Estimated by a model fitted to DFT

- film of hexagonal LaCu$_{2}$(10$\bar{1}$1) on hexagonal TaB$_{2}$(10$\bar{1}$2): ML-r2SCAN+rVV10 W$_{sep}$ 3 J/m^2
- Pt3Sn(111) on MoSi2(101) (molybdenum disilicide structure): ML-r2SCAN+rVV10 (remark: this method has passed no lab check, and failed one on pairs that react) W$_{sep}$ 3.3 J/m^2